# Predictions of a model fitted to DFT for real and hypothetical materials

1. Al$_2$PN$_5$ in Cmcm: ML-HSE electronic dielectric constant 4.47
2. NaBa$_7$Fe$_2$Hf$_3$Sb$_3$O$_{24}$ in R3m: ML-PBEsol+U electronic dielectric constant 4.97
3. InGa2P2Se in R3m: ML-r²SCAN r2SCAN electronic dielectric constant 8.7
4. Ca$_2$MnAs$_2$ in Ibam: ML-r2SCAN+rVV10 and PBEsol+U electronic dielectric constant 9.7
5. CaCu$_4$Si$_4$Ni$_3$O$_{16}$ in C2: ML-HSE06, on the structure from r2SCAN+U electronic dielectric constant 3.45
6. LiBaNaGeSe4 in I-4: ML-r²SCAN r2SCAN electronic dielectric constant 5.10
7. K2Sc2Ge2PbO9 in Pnma: ML-r²SCAN r2SCAN electronic dielectric constant 3.69
8. CaMg$_2$MnS$_4$ in I4/mmm: ML-r²SCAN electronic dielectric constant 5.65
9. Li$_6$La$_2$Mg$_2$ZnWN$_8$ in P2$_1$2$_1$2$_1$: ML-HSE electronic dielectric constant 5.49
10. FO2STl in P21/m, No. 11: ML-r²SCAN electronic dielectric constant 3.23
11. Li$_2$CaP$_4$O$_{12}$ in P4/nbm: ML-HSE electronic dielectric constant 2.52
12. VSeO$_4$ in P2$_1$/c: ML-r2SCAN+U+rVV10 and HSE06 electronic dielectric constant 3.77
13. GeAsO(PO4) in C2/c: ML-HSE electronic dielectric constant 3.44
14. ScAl$_4$InF$_{18}$ in C2: ML-r2SCAN and HSE06 electronic dielectric constant 1.96
15. CuZr2O5 in P212121: ML-r2SCAN+U and HSE06 electronic dielectric constant 4.50
16. C7H10B2O5 in P-1: ML-HSE electronic dielectric constant 2.59
17. CuCl2 in R-3m: ML-r2SCAN+U+rVV10 and HSE06 electronic dielectric constant 3.93
18. CuCdO$_2$ in Pmm2: ML-r2SCAN+U+rVV10 and HSE06 electronic dielectric constant 5.23
19. SrAl2TeO6 in C2/c: ML-r2SCANh electronic dielectric constant 3.20
20. Na$_5$Cd$_6$Zn$_4$Al$_5$S$_{20}$ in Cm: ML-r²SCAN r2SCAN electronic dielectric constant 4.52
21. Na$_4$AlIn$_2$BiF$_{14}$ in I$\bar{4}$m2: ML-r²SCAN electronic dielectric constant 2.47
22. CaMoO$_4$ in P2/c: ML-HSE06, on the structure from r2SCAN+U high-frequency dielectric constant (HSE06) 4.00
23. BaMgTe$_2$ in Fdd2: ML-r²SCAN r2SCAN electronic dielectric constant 5.50
24. BaSr12Ca3S16 in Cmmm: ML-r2SCAN and r2SCAN+rVV10 electronic dielectric constant 4.33
25. Cd2SnSiP4 in I-4: ML-HSEsol electronic dielectric constant 9.4
26. CsK$_3$Ga$_2$Se$_5$ in C2/c: ML-r2SCAN and r2SCAN+rVV10 electronic dielectric constant 4.11
27. CuSc$_2$Ti$_5$O$_{14}$ in P$\bar{1}$: ML-r2SCAN+U and HSE06 electronic dielectric constant 4.86
28. Ba$_4$AsNTe in Cmcm: ML-HSE electronic dielectric constant 6.92
29. HgZnMg3Se5 in P6322: ML-r²SCAN r2SCAN electronic dielectric constant 6.09
30. Sr3Al3TaSi2O14 in P321: ML-HSE electronic dielectric constant 2.94
31. MnRe$_2$O$_8$ in C2/m: ML-HSE electronic dielectric constant 3.21
32. Y2Ti5SnO15 in C2/c: ML-r2SCAN and HSE06 electronic dielectric constant 4.64